Predictions of a model fitted to DFT (not calculations)

AgTaO3/YInO3 on GdScO3(001) by an ML model of a dielectric-dependent hybrid+SOC (remark: this method failed a lab check) -> VBO (AgTaO3 − YInO3) 0.50 eV
β-In0.25Ga1.75O3/β-AlIn0.5Ga0.5O3 on β-AlIn0.5Ga0.5O3(−201) by an ML model of a dielectric-dependent hybrid+SOC (remark: this method failed a lab check) -> VBO (β-In0.25Ga1.75O3 − β-AlIn0.5Ga0.5O3) -0.05 eV